Surrogate-model predictions

{"formula": "Pm-3m LaPb3(100) on Pnma IrGe(001)", "xc": "surrogate r2SCAN+rVV10", "work of separation W_sep [J m⁻²]": 2.12}
{"formula": "fcc silver(111) grown on rhombohedral RbLaSe2(10-14)", "xc": "surrogate r2SCAN+rVV10", "remark": "this method failed a lab check: work of separation", "work of separation W_sep [J m⁻²]": 0.63}